Machine-learning estimates, not calculations

Ge₂Sb₂Te₅(0001) [P-3m1] on HfSe₃(001) [P2₁/m] by surrogate r2SCAN+rVV10 -> work of separation 0.3 J m-2
HfB₂(10-11) [P6/mmm] on W₂C(101) [Pbcn] by surrogate r2SCAN+rVV10 -> work of separation 4.33 J m-2
DyH₂(111) [Fm-3m] on RuTe₂(110) [Pa-3] by surrogate r2SCAN+rVV10 (remark: this method failed a lab check: work of separation) -> work of separation 1.61 J m-2
In(101)/Sr₂TiO₄(001) interface by surrogate r2SCAN+rVV10 (remark: this method failed a lab check: a work of adhesion's change between two substrates) -> work of separation 0.72 J m-2